Estimated by a model fitted to DFT

* 3C-SiC, +2 state of S on Si moving with a neighbouring V_Si: ML-HSE06 energy barrier for diffusion (excluding formation) 6.57 eV